Rough figures, taken from calculations and perturbed at random.

Method: approximate DFT-r2SCAN; property: lowest energy found relative to the nearest pair (charge -1, 4.81 Å apart); structure: a phosphorus–vacancy defect pair (PSe–VW) in 2H-WSe2 (remark: P_Se–v_W can rearrange into a lower defect); value: about 0.61 eV.
For the migration barrier (in all three dimensions) of Va_O-mediated Cl_O diffusion in bixbyite Sc2O3 (q = +3), approximate DFT-r2SCAN yields about 2.1 eV.
If approximate DFT-r2SCAN is used for a niobium–yttrium defect pair (NbTi–YTi) in anatase TiO2 (I4_1/amd), the resulting binding energy (positive if they attract) (Nb_Ti(+1) + Y_Ti(0) → Nb_Ti–Y_Ti(+1)) is -0.49 eV.
For the shift of the electron barrier of a-Ti0.33Si0.67/Si interface model 4 with Sb_Si in plane 2 (site 2, 4 Si in the first shell), approximate r2SCAN (VASP, unrelaxed, spin orbit: False) yields -0.58 eV.
Q: What is the approximate DFT-r2SCAN upper bound on the migration barrier (in all three dimensions) for Cl migration by the interstitial mechanism in InGaAs2 (P-4m2, ordered zinc-blende, charge +1)? A: about 1.78 eV.
In the approximate DFT-HSE06 description of tungsten interstitial migration in monoclinic HfO2 (q = +2) (remark: The program warned of excitonic_instability at the lowest form or on the highest hop, so an electronic state may not be the lowest; At the highest saddle the closed shell isn't the lowest electronic state; If the spin changes on the way, to 2 unpaired electrons, the barrier in r2SCAN could be as low as 2.65 eV; If the spin changes on the way, to 2 unpaired electrons, the barrier in HSE06 could be as low as 2.78 eV), the migration barrier (along [1 0 1]) is about 3.2 eV.
Here the electron barrier from the lower sheet into the upper for SnS2 on GaS is given by approximate r2SCAN+rVV10 with HSE06 band edges as about -1.43 eV.
